Estimated by a model fitted to DFT

SnO2 [P42/mnm], Lu migration by the vacancy mechanism, rutile, on Sn's site, paired with a vacancy of Sn, charge -5 by ML-predicted r2SCAN meta-GGA → migration barrier 3.06 eV